Values estimated by a neural network (not simulated directly).

We ran ML-r²SCAN+rVV10 on Ba2ScGaS5 (Cmc21) and found that its hole mass is 1.41 m_e.

When Ba2MnZrS5 (Cmc21) is calculated with ML-HSE06, on the structure from r²SCAN+rVV10, the electronic permittivity in HSE06 is 5.80.